Machine-learning estimates for materials that may not exist (not calculations)

We ran ML-r²SCAN+rVV10 on Rb₃U₂In₆CuS₉ (No. 14) and found that its predicted bandgap is 0.15 eV.

When Si4Te2Rh3 (P-3m1) is calculated with ML-r²SCAN+rVV10, the shear modulus is 28.6 GPa.